Machine-learning estimates, not calculations

estimated r²SCAN+rVV10 predicts that YSi2(10-10) (P6/mmm) on top of Cu3TaS4(110) (P-43m) (remark: this method failed a lab check: work of separation) has a work of separation (WoS) of 0.85 J/m^2. estimated r²SCAN+rVV10 predicts that Mn2Au(001) (I4/mmm) on top of AlInN2(010) (Pmc21) [wurtzite (10-10)] (remark: this method failed a lab check: work of separation) has a work of separation (WoS) of 2.44 J/m^2. estimated r²SCAN+rVV10 predicts that WN(10-10) (P-6m2) on top of MgB2(10-11) (P6/mmm) has a work of separation (WoS) of 2.08 J/m^2. estimated r²SCAN+rVV10 predicts that I41md TaP(103) on Cmcm ZrSi2(021) has a work of separation (WoS) of 2.07 J/m^2. estimated r²SCAN+rVV10 gives HfN(100) (Fm-3m) on top of ScAl3(100) (Pm-3m) a work of separation (WoS) of 1.95 J/m^2. estimated r²SCAN+rVV10 gives Nb5Se4(100) (I4/m) on top of MgWO4(010) (P2/c) (remark: this method failed a lab check: work of separation) a work of separation (WoS) of 0.2 J/m^2. estimated r²SCAN+rVV10 predicts that Pt(111) deposited on BaO-terminated BaSnO3(001) (remark: this method failed a lab check: a work of adhesion's change between two substrates) has an interfacial cleavage energy of 0.9 J/m^2. estimated r²SCAN+rVV10 gives Cu3Sn(100) (Pmmn) on top of CuAlO2(11-20) (R-3m) (remark: this method failed a lab check: work of separation) a work of separation (WoS) of 1.07 J/m^2. estimated r²SCAN+rVV10 gives Ca(001) on ZrN(001) (rock salt structure) (remark: this method has passed no lab check, and failed one on pairs that react) an interfacial cleavage energy of 1.3 J/m^2. estimated r²SCAN+rVV10 gives Nb2C(201) (Pnma) on top of TiC(100) (Fm-3m) a work of separation (WoS) of 3.93 J/m^2. estimated r²SCAN+rVV10 predicts that La2Zr2O7(110) (Fd-3m) on top of ZnSiAs2(110) (I-42d) has a work of separation (WoS) of 0.94 J/m^2. estimated r²SCAN+rVV10 gives FeNi3(111) (Pm-3m) on top of Ta2C(0001) (P-3m1) a work of separation (WoS) of 5.34 J/m^2. estimated r²SCAN+rVV10 predicts that P63/mmc Tm(10-10) on Fm-3m BaTe(100) (remark: this method failed a lab check: work of separation) has a work of separation (WoS) of 0.87 J/m^2. estimated r²SCAN+rVV10 gives TiGa3(101) (I4/mmm) on top of CuAl2(211) (I4/mcm) a work of separation (WoS) of 2.6 J/m^2. estimated r²SCAN+rVV10 gives P63/mmc Tb(0001) on I41/amd WB(001) a work of separation (WoS) of 3.84 J/m^2. estimated r²SCAN+rVV10 gives HfS2(0001) (P-3m1) on top of Sr2Si(010) (Pnma) a work of separation (WoS) of 1.05 J/m^2.